| Crystal | Symmetry | Case | Functional | Remark | (1+/0) defect level above the top of the valence band [eV] |
|---|---|---|---|---|---|
| Ag₂Cd₃P₁₀ | R3m | phosphorus-on-silver antisite (PAg) | ML-DD-RSH-CAM | further charges may be stable | 0.72 |
| Ag₅CsS₃ | P4₂/mnm | substitutional cadmium on the silver site (CdAg) | ML-HSE | further charges may be stable | 0.89 |
| NaAgMoO4 | Pnma | Ag on Mo's site | ML-r2SCAN with HSE06 band edges | further charges may be stable | 0.81 |
| Ag₂AlO₄Sc | P3̄m1 | substitutional silicon on the aluminum site (SiAl) | ML-r2SCAN with HSE06 band edges | further charges may be stable | 2.69 |
| GaAl3O6 | R-3 | Cl on O's site | ML-r2SCAN with HSE06 band edges | further charges may be stable | 6.14 |
| Ba₃LaS₆Y | R3̄c | missing lanthanum atom (VLa) | ML-HSE | further charges may be stable | 0.96 |
| Ca₄P₈Sr | C2/m | substitutional selenium on the phosphorus site (SeP) | ML-HSE | further charges may be stable | 1.39 |
| BeB2C2 | Pbcn | Ge on C's site | ML-r2SCAN with HSE06 band edges | further charges may be stable | 0.48 |